Machine-learning estimates, not calculations

crystal & theory & remark & result \\
\hline
SnTe(110) on top of Ag$_{2}$GeS$_{3}$(110) & surrogate r²SCAN+rVV10 & - & work of interfacial separation 0.38 J/m² \\
LaZn$_{5}$(11-21) on top of rhombohedral Ga$_{2}$O$_{3}$(10-11) & surrogate r²SCAN+rVV10 & this method failed a lab check: work of separation & work of interfacial separation 2.18 J/m² \\
TiAl$_{3}$(112) on top of Cu$_{3}$Ge(001) & surrogate r²SCAN+rVV10 & - & work of interfacial separation 2.79 J/m² \\
P4/mbm Hf3Ge2(111) on P63mc ZnO(10-10) & surrogate r²SCAN+rVV10 & this method failed a lab check: work of separation & work of interfacial separation 2.83 J/m² \\
ZrN(100) on top of ScN(100) & surrogate r²SCAN+rVV10 & this method failed a lab check: work of separation & work of interfacial separation 3.57 J/m² \\
MoB(001) on top of YB$_{4}$(001) & surrogate r²SCAN+rVV10 & - & work of interfacial separation 3.16 J/m² \\
P63/mmc NiSb(0001) on P63/mcm Zr5Ge3(0001) & surrogate r²SCAN+rVV10 & - & work of interfacial separation 3.02 J/m² \\
Im-3m Nb(100) on Fm-3m Ni(100) & surrogate r²SCAN+rVV10 & - & work of interfacial separation 4.39 J/m² \\
Al(100) on top of TiPtSn(110) & surrogate r²SCAN+rVV10 & this method failed a lab check: work of separation & work of interfacial separation 2.59 J/m² \\
Ca(111) on top of corundum-structured Ga$_{2}$O$_{3}$(11−20) & surrogate r²SCAN+rVV10 & this method failed a lab check: a work of adhesion's change between two substrates & work of separation (WoS) 3 J/m² \\
Zr$_{2}$Ni(110) on top of Cu$_{3}$Al(100) & surrogate r²SCAN+rVV10 & - & work of interfacial separation 3.53 J/m² \\
TbAs(100) on top of Co$_{2}$MnGa(110) & surrogate r²SCAN+rVV10 & - & work of interfacial separation 2.14 J/m² \\
Pm-3n V3Sb(111) on Pbam Pb3O4(110) & surrogate r²SCAN+rVV10 & this method failed a lab check: work of separation & work of interfacial separation 3.44 J/m² \\
Na$_{3}$OCl(100) on top of Bi$_{2}$Te$_{3}$(0001) & surrogate r²SCAN+rVV10 & - & work of interfacial separation 0.38 J/m² \\
BaH$_{2}$(001) on top of BaZrO$_{3}$(100) & surrogate r²SCAN+rVV10 & - & work of interfacial separation 1.24 J/m² \\
P63/m Nb3S4(10-10) on Fm-3m Ar(111) & surrogate r²SCAN+rVV10 & this method failed a lab check: work of separation & work of interfacial separation 0.19 J/m² \\
Cr$_{3}$C$_{2}$(001) on top of BaGeO$_{3}$(001) & surrogate r²SCAN+rVV10 & this method failed a lab check: work of separation & work of interfacial separation 1.26 J/m² \\
TaSe$_{3}$(10-1) on top of Ti$_{2}$AlC(0001) & surrogate r²SCAN+rVV10 & - & work of interfacial separation 2.71 J/m² \\
HfB$_{2}$(11-20) on top of RbLuSe$_{2}$(11-20) & surrogate r²SCAN+rVV10 & this method failed a lab check: work of separation & work of interfacial separation 1.22 J/m² \\
I4/mmm SrGa4(112) on Ccce AuSn4(001) & surrogate r²SCAN+rVV10 & - & work of interfacial separation 1.12 J/m² \\
P63/mmc Os(10-11) on P6/mmm YCu5(10-10) & surrogate r²SCAN+rVV10 & - & work of interfacial separation 4.25 J/m² \\
FePt(100) on top of BaMoO$_{3}$(100) & surrogate r²SCAN+rVV10 & - & work of interfacial separation 3.31 J/m² \\
TaB(010) on top of MgAu(111) & surrogate r²SCAN+rVV10 & - & work of interfacial separation 3.32 J/m² \\
LaSb(100) on top of Ba$_{3}$P$_{2}$O$_{8}$(0001) & surrogate r²SCAN+rVV10 & this method failed a lab check: work of separation & work of interfacial separation 0.39 J/m² \\